These calculated values have been blurred a little, so none is exact

zinc-blende InP [F-43m], P_In-S_P pair
functional: approximate HSE06
binding energy (positive if they attract) (between neutral defects): 0.93 eV

silicon, Sb atom occupying a Si site paired with an extra, interstitial N atom
functional: approximate HSE06
reaction energy gain for Sb_Si(+1) + N_i(+1) → Sb_Si–N_i(+2): 0.03 eV

wurtzite BeO, B on Be's site next to a vacancy of O
functional: approximate HSE06
remark: B_Be–v_O can rearrange into a lower defect
energy released by the reaction B_Be(+1) + v_O(0) → B_Be–v_O(+1): 0.16 eV

beta-Ga2O3 [C2/m], nearest-neighbor pair of Sn on the Ga site and Li in place of one Ga atom
functional: approximate HSE06
binding energy of the complex formed via Li_Ga(-2) + Sn_Ga(+1) → Li_Ga–Sn_Ga(-1): 0.54 eV